Hf2TaC2N [P63/mmc] by ML-r2SCAN -> bulk modulus B 283 GPa